Crystal & Symmetry & System & Method & Ionization energy [eV] \\
\hline
monoclinic FeCuYO4(001) & P2/m & from the bulk band edges & ML-r²SCAN+U & 6.02 \\
EuOF & P4/nmm & (001) surface, from the bulk band edges & ML-r2SCAN meta-GGA & 6.23 \\